Note: every value here is a machine-learned estimate of the named method's result; none was calculated or measured. Some random noise has been added.

The surrogate HSE06 functional places the vacancy-dopant cluster binding energy (amount by which the neutral cluster lies below all its isolated neutral parts) for the vacancy-dopant cluster As3V in silicon-I at 5.2 eV.
The short answer is that the surrogate r²SCAN interfacial dopant segregation energy for Ta at an interstitial site at the interface between Ga0.7La0.3O1.5 and Si(001) (remark: an idealized interface; a learned potential made the glass) is 0.25 eV.
Q: What is the surrogate HSE06 E_bind (> 0 is attractive) for neutral pair from neutral constituents for the Ru-Ni pair (Ru_Si–Ni_Si) in silicon? A: 0.1 eV.
We consider W on Sc's site next to interstitial Cu in cubic Sc2O3 (Ia-3), for which the surrogate HSE06 complex binding energy (neutral defects, positive if bound) is 0.1 eV.
The relaxed separation energy per unit area for the Ni(111)/TiO2(101) (rutile structure) stack with S impurities at 1.2e15 cm⁻² between the layers (remark: not checked against measurements), according to surrogate r²SCAN, is 0.08 J/m2.
For Pb(001) on Si-terminated Mo3Si(110) (A15 structure) with C impurities at 4.0e14 cm⁻² trapped beneath the film (remark: not checked against measurements), the relaxed work of separation at the surrogate r²SCAN level of theory is 0.82 J/m2.
